Throughout this document, values are a machine-learned model's estimates of what the named functional would produce, not calculations or measurements. Some random noise has been added.

The value we adopt for the surrogate r2SCAN segregation energy (final minus initial energy as the dopant leaves the semiconductor interior for the best interface site) of Sn substituting for Ge at the In/Ge(110) interface (remark: an idealized interface) is -0.5 eV.
In the case of a single Zn atom replacing Ge in the interfacial region of ErAs (rock salt)/Ge(110) (remark: an idealized interface), the dopant segregation energy (positive if the dopant prefers the semiconductor interior to every interface site) from surrogate r2SCAN is -1.70 eV.
The table lists the surrogate r2SCAN+rVV10 work of adhesion (energy per area to part the interface into relaxed surfaces, leaving the impurity where the energy is lower) for TiN(001) bonded to polar orthorhombic hafnia-type HfO2(100) with C at a dose of 4.0e14 cm^-2 in between (remark: this method failed a lab check: a work of adhesion's change between two substrates) as about 1.6 J/m².
Checked the surrogate r2SCAN segregation energy per dopant atom for one Ag atom in an interstitial position at the interface between NbGe2 (CrSi2 type) and Si(110) (remark: an idealized interface) and got about -2.54 eV.
Surrogate HSE06 puts the defect-defect binding energy for the Sc_Al substitutional defect directly beside H substituting for N in wurtzite AlN (remark: all defects neutral) at 1.1 eV.
The defect-pair binding energy obtained with surrogate HSE06 for a single Fe atom replacing Ge and a substitutional Te atom in adjacent positions in the Ge (Fd-3m) lattice (remark: all defects neutral) is about 1.7 eV.
This section concerns the Cd(0001)/FeSi-type CoSi(110) interface with a sheet density of 1.1e15 Cl atoms per cm² (remark: this method has passed no lab check, and failed one on pairs that react), whose relaxed interfacial work of separation in surrogate r2SCAN+rVV10 is about 1.0 J/m2.
Entry for substitutional Si on the Se site immediately neighbouring interstitial Ti in bulk 2H-WSe2: surrogate HSE06 binding energy (cost of moving the two defects far apart, all species neutral) = 2.3 eV.
Using surrogate HSE06, we find that the neutral-state binding energy for substitutional Bi on the Sb site immediately neighbouring substitutional Cl on the Sb site in zinc-blende GaSb is about 0.2 eV.
Note that the surrogate r2SCAN bulk-to-interface segregation energy for Bi substituting for Si at an interface site in the Os (hcp)/Si(111) stack (remark: an idealized interface) is about -0.6 eV.
Evaluating the total association energy (energy released when the vacancy and all dopants come together, all species neutral) for a cluster of one Ge and two N substituted next to a vacancy in silicon with surrogate HSE06 gives 5.84 eV.
The table lists the surrogate r2SCAN dopant segregation energy (best interface site relative to the semiconductor interior, negative if the interface is preferred) for P at a site normally held by Si at the interface of SiGe(110) with an overlayer of Li (remark: an idealized interface) as -1.17 eV.
Method: surrogate r2SCAN+rVV10; property: interfacial work of separation; structure: the Cr(110)/Si2N2O(010) (sinoite structure) junction incorporating H at 8.1 atoms per nm² (remark: this method failed its lab check); value: 2.3 J/m2.
Within the surrogate HSE06 approximation, the defect-pair binding energy for the W-on-Si substitution as a nearest neighbour of a single Ta interstitial in SiGe (remark: all defects neutral) takes the value about 2.32 eV.
We report the surrogate r2SCAN relaxed separation work for the Pd(111)-on-VB(111) (CrB structure) interface carrying an amount of N equivalent to 1/3 ML (remark: not checked against measurements) as about 2.4 J/m².
With the surrogate r2SCAN+rVV10 functional, the relaxed interfacial work of separation for an overlayer of Sn(100) on CuAl2-type Ni2B(101) with O at 0.62 monolayer coverage at the buried interface (remark: this method has passed no lab check, and failed one on pairs that react) works out to 1.2 J/m2.
